Surrogate-model predictions

{"compound": "ferroelectric orthorhombic ZrO2(110)/orthorhombic ZnGeN2(010) stack", "method": "ML-predicted r²SCAN+rVV10", "work of separation per unit area [J/m2]": 1.5}
{"compound": "fcc Ni(110)/tetragonal AlGaAs2(112) [zincblende (110)] stack", "method": "ML-predicted r²SCAN+rVV10", "remark": "this method failed a lab check: work of separation", "work of separation per unit area [J/m2]": 2.6}
{"compound": "fcc Cu(100)/WC-type MoP(10-10) stack", "method": "ML-predicted r²SCAN+rVV10", "work of separation per unit area [J/m2]": 3}
{"compound": "P63/mmc NiSb(10-11) on Fm-3m LiF(100)", "method": "ML-predicted r²SCAN+rVV10", "remark": "this method failed a lab check: work of separation", "work of separation per unit area [J/m2]": 0.6}
{"compound": "cubic PtSn2(111)/D03 Fe3Si(110) stack", "method": "ML-predicted r²SCAN+rVV10", "work of separation per unit area [J/m2]": 2.1}
{"compound": "rutile IrO2(100)/hexagonal Ru(10-10) stack", "method": "ML-predicted r²SCAN+rVV10", "work of separation per unit area [J/m2]": 3.4}
{"compound": "cubic RuAl(100)/cubic LuMg(100) stack", "method": "ML-predicted r²SCAN+rVV10", "work of separation per unit area [J/m2]": 4.8}
{"compound": "tetragonal Ta2Ni(110)/tetragonal Ta5Si3(110) stack", "method": "ML-predicted r²SCAN+rVV10", "work of separation per unit area [J/m2]": 5.1}
{"compound": "cubic SrO(100)/cubic CrN(100) stack", "method": "ML-predicted r²SCAN+rVV10", "work of separation per unit area [J/m2]": 1.1}
{"compound": "MAX-phase Ti2GaN(0001)/ferroelectric orthorhombic HfO2(100) stack", "method": "ML-predicted r²SCAN+rVV10", "remark": "this method failed a lab check: work of separation", "work of separation per unit area [J/m2]": 3.1}
{"compound": "rhombohedral BiAlO3(11-20)/tetragonal AgInSe2(101) stack", "method": "ML-predicted r²SCAN+rVV10", "work of separation per unit area [J/m2]": 0.9}
{"compound": "cubic TiRu(110)/cubic Fe(110) stack", "method": "ML-predicted r²SCAN+rVV10", "work of separation per unit area [J/m2]": 4.7}
{"compound": "Pt(111) in contact with SiO2(100) (rutile type)", "method": "ML-predicted r²SCAN+rVV10", "remark": "this method failed a lab check: a work of adhesion's change between two substrates", "interface separation energy [J/m2]": 0.4}
{"compound": "perovskite KMgH3(110)/perovskite YScO3(100) stack", "method": "ML-predicted r²SCAN+rVV10", "work of separation per unit area [J/m2]": 2.1}
{"compound": "La(111) on TaN-ended TaN(10−11) (tungsten carbide structure)", "method": "ML-predicted r²SCAN+rVV10", "remark": "this method has passed no lab check, and failed one on pairs that react", "interface separation energy [J/m2]": 3.2}
{"compound": "cubic GaAs(111)B/β-BaCu4S3(010) stack", "method": "ML-predicted r²SCAN+rVV10", "work of separation per unit area [J/m2]": 0.9}
{"compound": "I41/a BaWO4(001) on P42/nmc ZrO2(001)", "method": "ML-predicted r²SCAN+rVV10", "work of separation per unit area [J/m2]": 1.4}
{"compound": "rhombohedral Ga2O3(01-12)/zinc-blende BeTe(110) stack", "method": "ML-predicted r²SCAN+rVV10", "work of separation per unit area [J/m2]": 0.7}
{"compound": "body-centered tetragonal In(110)/WC-type ZrTe(11-20) stack", "method": "ML-predicted r²SCAN+rVV10", "work of separation per unit area [J/m2]": 1.4}
{"compound": "tetragonal ZrSiSe(001)/hcp Tl(10-11) stack", "method": "ML-predicted r²SCAN+rVV10", "work of separation per unit area [J/m2]": 0.6}
{"compound": "fcc Co(111)/cubic NiAl(110) stack", "method": "ML-predicted r²SCAN+rVV10", "work of separation per unit area [J/m2]": 3.8}
{"compound": "hexagonal Ho(0001)/cubic ZrIr3(111) stack", "method": "ML-predicted r²SCAN+rVV10", "work of separation per unit area [J/m2]": 4.1}
{"compound": "tetragonal YSi2(001)/rock-salt InTe(111) stack", "method": "ML-predicted r²SCAN+rVV10", "work of separation per unit area [J/m2]": 1.1}
{"compound": "I4/m Ta4N5(001) on I4/m Nb5Se4(100)", "method": "ML-predicted r²SCAN+rVV10", "work of separation per unit area [J/m2]": 0.8}